A machine-learned model estimated all of the following values to approximate the stated functional; they are not calculations or measurements. Some random noise has been added.

[ML-predicted HSE06] The defect-pair binding energy for the nearest-neighbour pair of the Br_N substitutional defect and Sn at a site normally held by B in bulk hexagonal BN (remark: all defects neutral) is 4.70 eV.
The neutral binding energy (referenced to the two isolated neutral defects, positive if pairing is favoured) for the nearest-neighbour pair of Ca substituting for Si and the Li interstitial in zircon, ZrSiO4, according to ML-predicted HSE06, is about 6.3 eV.
Q: What is the ML-predicted HSE06 neutral-pair binding energy (positive when the pair is more stable than its separate neutral parts) for the nearest-neighbour pair of La at a site normally held by Ge and a single Ge vacancy in GeO2 (P3121)? A: about 3.8 eV.
As for the first-neighbour pair formed by substitutional Fe on the B site and Hf occupying one B site in cubic BN, the defect binding energy (pair and separate parts all uncharged, positive means bound) with ML-predicted HSE06 comes out at about 0.4 eV.
Question: For a complex of a single As atom replacing N and one Hf atom in an interstitial position at nearest-neighbour separation in wurtzite AlN, what is the neutral binding energy (referenced to the two isolated neutral defects, positive if pairing is favoured) in ML-predicted HSE06? Answer: about 0.8 eV.
